Predictions of a model fitted to DFT (not calculations)

ML-r²SCAN predicts that PtZnS$_2$ (P4$_2$/mmc, #131) has a predicted E$_g$ of 0.81 eV.
ML-r2SCAN+rVV10 predicts that Al-Si-Hf-O glass (cation ratio Al:Si:Hf = 50:34:16) (remark: a learned potential made the glass) has an elastic modulus (E) of 112 GPa.
ML-r2SCAN+rVV10 with HSE06 band edges gives 6H SiC (0001)B deposited on monoclinic BiVO$_4$ (11$\bar{1}$) a valence band discontinuity ΔE$_v$ (positive if higher in SiC) of 1.36 eV.
ML-r2SCAN+U+rVV10 predicts that RhYBa$_3$O$_6$ (R$\bar{3}$c, #167) has a G of 57 GPa.
ML-r2SCAN with HSE06 band edges gives interstitial O in SrSi(PO4)2 (C2/m) (in the growth that favours it most) (remark: further charges may be stable) a formation energy with the Fermi level at midgap of 2.82 eV.
ML-r2SCAN with HSE06 band edges predicts that substitutional N on the S site in CdAg$_2$GeSe$_2$S$_2$ (C2, #5) (Δμ at the growth limit of lowest defect ΔH$_f$) (remark: further charges may be stable) has a formation energy with the Fermi level at midgap of 3.01 eV.
ML-r2SCAN+rVV10 gives CuNbCO5 (Pbca) an electron effective mass of 2.47 m_0.
ML-r²SCAN gives Y$_2$La$_4$O$_9$ (P2$_1$/c, #14) a G of 52 GPa.
ML-r2SCAN+U gives YTl$_2$F$_5$ (Pnma, #62) an E$_{form}$ of -3.21 eV/atom.
ML-r²SCAN gives Fe$_8$Y$_5$Ge$_2$As$_3$C$_4$ (Cmcm, #63) a room-temperature resistivity of 102 uOhm cm.
ML-r2SCAN+rVV10 gives amorphous Sn25In27Se48 (remark: a learned potential made the glass) a density of 5.67 g/cc.
an ML model of a dielectric-dependent hybrid + SOC predicts that the SrSn$_{0.25}$Ti$_{0.75}$O$_3$/PbHfO$_3$ interface, pseudomorphic on LaScO$_3$(001) (remark: this method failed a lab check) has a conduction band discontinuity ΔE$_c$ (positive if higher in PbHfO$_3$) of 0.51 eV.